Within ML-DFT (r2SCAN), amorphous SiO2/HfO2 with a mixed-oxide dipole layer (50% Gd, 50% Hf) (remark: a learned potential made the glass; this method failed a lab check; the HfO2 is largely crystalline) is found to have a ΔV_th of -0.280 V.

amorphous SiO2/HfO2 with a mixed-oxide dipole layer (75% Ti, 25% Zr) was studied in ML-DFT (r2SCAN) (remark: a learned potential made the glass; this method failed a lab check; the HfO2 is largely crystalline), where its ΔV_th equals -0.066 V.